# Output of a DFT surrogate for known or invented materials (not calculations)

- monoclinic Au2BaF7 (#15), at T = 300 K: ML-r2SCAN meta-GGA phonon frequency at which cumulative κ_lat reaches 90% of the total 121 1/cm
- orthorhombic BaGeNi2 (#59): ML-r2SCAN meta-GGA ε_2^inter(1 eV) 20.7